formula, theory, remark, formation energy [eV/atom]
non-crystalline silicon aluminum zirconium oxynitride (Si0.59Al0.21Zr0.2O0.758N0.758), ML-r2SCAN+rVV10, a learned potential made the glass, -2.13
amorphous Si35H23C34N8 at 2.510 g/cm³, ML-r2SCAN+rVV10, a learned potential made the glass, -0.08
amorphous Lu86Mg14 oxide, ML-r2SCAN+rVV10, a learned potential made the glass, -3.59
a-Fe0.75B0.13Nb0.12, ML-r2SCAN, a learned potential made the glass, 0.08
non-crystalline S0.61Zr0.17In0.14Se0.08, ML-r2SCAN+rVV10, a learned potential made the glass, -0.93
"non-crystalline Si-C (44 at.% C, balance Si, 2.537 g/cm3)", ML-r2SCAN+rVV10, a learned potential made the glass, 0.27
non-crystalline Ti0.43Zr0.31Hf0.15Y0.11O1.94, ML-r2SCAN+rVV10, a learned potential made the glass, -3.56
amorphous Si60N26Li14 oxide, ML-r2SCAN+rVV10, a learned potential made the glass, -2.56